These calculated values have been blurred a little, so none is exact.

This section concerns the Sc–AlN(10-10) interface (remark: this method failed its lab check), whose Schottky barrier height for holes in approximate r2SCAN with HSE06 band edges is 3.57 eV.
The approximate HSE number for the metastable transition level ε(3+/2+) measured down from the CBM of a complex of substitutional Mg on the Ti site and substitutional N on the O site in anatase (TiO2) is about 1.08 eV.
System: F on O's site next to a vacancy of O in cubic Y2O3 (Ia-3) (remark: F_O–v_O(-1) has rearranged away from the named sites); functional: approximate HSE; acceptor ionization energy (0/-): about 5.22 eV.
Estimated Schottky barrier height for holes for TaC on ZnTe(110) (remark: this method failed a lab check: a barrier's change between two contacts on one III–V crystal; this method failed a lab check: a barrier's change between two nitrides or other such compounds on Si or Ge) (approximate r2SCAN with HSE06 band edges): 0.60 eV.
The entry for Be on Ga's site next to a vacancy of Ga in wurtzite GaN (P63mc) (remark: Be_Ga–v_Ga can rearrange into a lower defect) records the approximate r²SCAN transition level ε(-/2-) measured from the VBM as about 1.47 eV.
Our approximate HSE estimate of the transition level ε(+/0) measured from the VBM for Hf on Ga's site next to Zn on Ga's site in β-Ga2O3 (C2/m) is about 0.34 eV.
